Machine-learning estimates, not calculations

[ML-r2SCAN+rVV10] Be(0001) on MgB2(10−11) (aluminium diboride structure) (remark: this method has passed no lab check, and failed one on pairs that react): work of separation = 2.6 J/m²
[ML-r2SCAN+rVV10] Ti2InN (0001)/TiH2 (101) interface: work of separation = 3.95 J/m²
[ML-r2SCAN+rVV10] Ag2O (110)/BaS (100) interface: work of separation = 1.22 J/m²
[ML-r2SCAN+rVV10] FeCo (110)/TlBr (110) interface (remark: this method failed a lab check: work of separation): work of separation = 1.07 J/m²
[ML-r2SCAN+rVV10] Zr2Si (211)/TiAlN2 (001) [rock salt (100)] interface: work of separation = 2.62 J/m²
[ML-r2SCAN+rVV10] P-3m1 PtSe2(0001) on P213 RhSi(110): work of separation = 0.82 J/m²
[ML-r2SCAN+rVV10] AlN (0001)A/Ar (111) interface: work of separation = 0.01 J/m²
[ML-r2SCAN+rVV10] Ti-ended PbTiO3 (100) with a TiAl (101) overlayer (remark: this method failed a lab check: a work of adhesion's change between two substrates): work of separation = 2.16 J/m²
[ML-r2SCAN+rVV10] NbGe2 (10-10)/AgInO2 (01-12) interface (remark: this method failed a lab check: work of separation): work of separation = 1.94 J/m²
[ML-r2SCAN+rVV10] Ca (110)/KDyS2 (10-14) interface (remark: this method failed a lab check: work of separation): work of separation = 1.05 J/m²
[ML-r2SCAN+rVV10] Sr (0001)/Mo2N (001) interface: work of separation = 1.78 J/m²
[ML-r2SCAN+rVV10] Pm-3m YMg(100) on Pnma Ca2Ge(001) (remark: this method failed a lab check: work of separation): work of separation = 1.31 J/m²
[ML-r2SCAN+rVV10] YZn (111)/SrCuAs (0001) interface (remark: this method failed a lab check: work of separation): work of separation = 1.76 J/m²
[ML-r2SCAN+rVV10] ZrB2 (10-11)/ScB2 (10-11) interface: work of separation = 5.94 J/m²
[ML-r2SCAN+rVV10] Fm-3m HoS(100) on I41/amd YSi2(103): work of separation = 1.19 J/m²
[ML-r2SCAN+rVV10] TiAlN2 (110) [rock salt (100)]/CuSbS2 (001) interface (remark: this method failed a lab check: work of separation): work of separation = 1.09 J/m²
[ML-r2SCAN+rVV10] MoB2 (10-14)/HfRu (111) interface: work of separation = 4.14 J/m²
[ML-r2SCAN+rVV10] Sc2Te3 (001)/ZnSnAs2 (110) interface: work of separation = 0.99 J/m²
[ML-r2SCAN+rVV10] CrO2 (110)/TiC (100) interface: work of separation = 3.02 J/m²
[ML-r2SCAN+rVV10] PtSi (101)/CaBr2 (100) interface (remark: this method failed a lab check: work of separation): work of separation = 0.46 J/m²
[ML-r2SCAN+rVV10] Pm-3m MgAg(111) on P63/mmc Ru(0001): work of separation = 2.94 J/m²
[ML-r2SCAN+rVV10] Pm-3m YPt3(111) on R-3 Ba2BiSbO6(0001) (remark: this method failed a lab check: work of separation): work of separation = 2 J/m²
[ML-r2SCAN+rVV10] Fm-3m Ac(100) on I-4 Ni3P(110): work of separation = 2.72 J/m²
[ML-r2SCAN+rVV10] IrO2 (110)/ThS2 (100) interface (remark: this method failed a lab check: work of separation): work of separation = 1.96 J/m²
[ML-r2SCAN+rVV10] Hf (0001)/TiW (100) [bcc (100)] interface: work of separation = 3.98 J/m²
[ML-r2SCAN+rVV10] La10Si8O3 (10-10)/Nb2GaC (0001) interface: work of separation = 3 J/m²
[ML-r2SCAN+rVV10] Cu2SiSe3 (010)/ScNiBi (110) interface: work of separation = 1.41 J/m²
[ML-r2SCAN+rVV10] TaB2 (10-11)/MgPd (110) interface: work of separation = 2.79 J/m²
[ML-r2SCAN+rVV10] Be (0001)/Bi3Se4 (0001) interface: work of separation = 0.35 J/m²
[ML-r2SCAN+rVV10] AgMg(110) on LaGaO3(100) (orthorhombic perovskite structure) (remark: this method failed a lab check: a work of adhesion's change between two substrates): work of separation = 1.36 J/m²
[ML-r2SCAN+rVV10] R-3m RbDyO2(10-11) on Pnma Sr2Sn(001): work of separation = 0.91 J/m²
[ML-r2SCAN+rVV10] ZrGe (110)/WC (10-11) interface: work of separation = 3.24 J/m²